Machine-learning estimates, not calculations

Within estimated HSE06, a manganese–nitrogen defect pair (Mn_Ga–N_O) in beta-Ga2O3 is found to have a binding energy (positive if they attract) (Mn_Ga(-1) + N_O(-1) → Mn_Ga–N_O(-2)) of -0.79 eV.

Within ML-HSE06, Al on Hf's site next to Mn on Hf's site in monoclinic HfO2 in P21/c is found to have a binding energy (positive if they attract) (Al_Hf(-1) + Mn_Hf(-3) → Al_Hf–Mn_Hf(-4)) of -0.22 eV.

He_i diffusion in corundum Al2O3 (doubly positive) was studied in ML-predicted r²SCAN, where its migration barrier equals 3.06 eV.

Within ML-estimated HSE06, Sc on Sn's site next to Te on O's site in rutile SnO2 in P42/mnm (remark: shallow levels aren't counted) is found to have a transition level above valence band (0/-1) of 1.83 eV.

A phosphorus–chlorine defect pair (P_C–Cl_i) in cubic diamond (C) was studied in surrogate HSE06 (remark: shallow levels aren't counted), where its transition level above valence band (0/-1) equals 4.86 eV.

A magnesium–vacancy defect pair (Mg_Ga–V_N) in hexagonal GaN was studied in ML-predicted HSE06 (remark: shallow levels aren't counted), where its transition level below conduction band (+2/0) equals 2.43 eV.

A carbon–oxygen defect pair (C_Zr–O_i) in baddeleyite (ZrO2) was studied in surrogate HSE06, where its binding energy (positive if they attract) (between neutral defects) equals 0.8 eV.

Within ML-HSE06, a tin–zinc defect pair (Sn_Ge–Zn_Ge) in diamond-cubic Ge is found to have a binding energy (positive if they attract) (Sn_Ge(0) + Zn_Ge(-2) → Sn_Ge–Zn_Ge(-2)) of -0.08 eV.

An oxygen divacancy (V_O–V_O) in zircon-type HfSiO4 was studied in ML-predicted HSE06 (remark: shallow levels aren't counted), where its transition level above valence band (-2/-3) equals 6.59 eV.

Within estimated HSE06, Ta_i diffusion in rhombohedral AlLaO3 (singly positive) is found to have a migration barrier of 1.51 eV.

Within ML-estimated HSE06, a vacancy–cobalt defect pair (V_S–Co_i) in 2H-MoS2 in #194 is found to have a binding energy (positive if they attract) (between neutral defects) of 1.65 eV.

Within ML-estimated HSE06, a phosphorus–yttrium defect pair (P_Si–Y_Si) in zircon (ZrSiO4) (remark: shallow levels aren't counted) is found to have a transition level above valence band (+2/+1) of 0.34 eV.

Within ML-r²SCAN, Ti_i diffusion in 3C-SiC (net charge 0) is found to have a migration barrier of 2.24 eV.

Within ML-estimated HSE06, a calcium–iron defect pair (Ca_Ga–Fe_i) in ZB GaAs (remark: shallow levels aren't counted) is found to have a transition level below conduction band (0/-1) of 0.26 eV.

Ta_i diffusion in zinc blende GaP (doubly positive) was studied in ML-estimated HSE06, where its migration barrier equals 1.84 eV.

A sodium–manganese defect pair (Na_W–Mn_i) in 2H-WSe2 in #194 was studied in ML-predicted HSE06 (remark: shallow levels aren't counted), where its transition level below conduction band (+1/0) equals 1.27 eV.

A carbon–beryllium defect pair (C_O–Be_i) in bixbyite In2O3 was studied in ML-HSE06, where its binding energy (positive if they attract) (C_O(+2) + Be_i(+2) + 2 e⁻ → C_O–Be_i(+2)) equals 0.55 eV.

O on N's site next to Zn on B's site in c-BN was studied in ML-predicted HSE06, where its binding energy (positive if they attract) (Fermi level at the valence band's top) equals 1 eV.

Within estimated HSE06, an arsenic–magnesium defect pair (As_O–Mg_La) in hexagonal La2O3 is found to have a binding energy (positive if they attract) (As_O(+3) + Mg_La(-1) → As_O–Mg_La(+2)) of 1.9 eV.

I_i diffusion in zinc blende ZnS (singly positive) was studied in estimated r²SCAN, where its migration barrier equals 0.66 eV.

B on Si's site next to Ti on Si's site in diamond cubic Si in Fd-3m was studied in surrogate HSE06, where its binding energy (positive if they attract) (between neutral defects) equals 0.15 eV.

Within surrogate HSE06, a potassium–tin defect pair (K_In–Sn_Zn) in ZnGaInO4 in #10 (ordered alloy phase) is found to have a binding energy (positive if they attract) (between neutral defects) of 5.34 eV.

A gallium–oxygen defect pair (Ga_O–O_i) in cubic Y2O3 was studied in ML-predicted HSE06, where its binding energy (positive if they attract) (Fermi level at the conduction band's bottom) equals -0.05 eV.

Within ML-HSE06, an arsenic–carbon defect pair (As_N–C_N) in wurtzite AlN (remark: shallow levels aren't counted) is found to have a transition level above valence band (+3/+2) of 0.58 eV.

Zr migration by the interstitial mechanism in CaF2 in Fm-3m (fluorite-type, charge +2) was studied in ML-predicted r²SCAN, where its migration barrier equals 2.43 eV.

Within ML-r²SCAN, Au migration by the interstitial mechanism in HfZrO4 in Pc (ordered ferroelectric, charge +1) is found to have a migration barrier of 1.28 eV.

Al on Si's site next to Y on Si's site in α-quartz SiO2 in P3221 was studied in surrogate HSE06, where its binding energy (positive if they attract) (Al_Si(-1) + Y_Si(0) → Al_Si–Y_Si(-1)) equals 0.6 eV.